At the ML-r2SCAN+rVV10 level, BaSrBe3Zn3Se8 [P3m1] (at 300 K) shows a phonon thermal conductivity of the isotopically pure crystal of 3.21 W/(m K).
At the ML-r2SCAN meta-GGA level, Al4Si3O12 [Cmcm] (temperature: 300) shows a κL (avg., isotopically pure, 300 K, r2SCAN-BTE) of 17.7 W/(m K).
According to ML-r2SCAN meta-GGA, SrNa2GeS4 [R3c] has a κL (avg., isotopically pure, 300 K, r2SCAN-BTE) of 0.73 W/(m K).
At the ML-r2SCAN+rVV10 level, In2Sn2SeO4 [P-3m1] shows a κL (avg., isotopically pure, 300 K, r2SCAN-BTE) of 7.1 W/(m K).